Surrogate-model predictions

surrogate HSE06 predicts that Lu on Hf's site next to N on O's site in monoclinic HfO2 (space group P21/c) (remark: shallow levels aren't counted) has a ε(+2/+1) above the valence band maximum of 1.53 eV.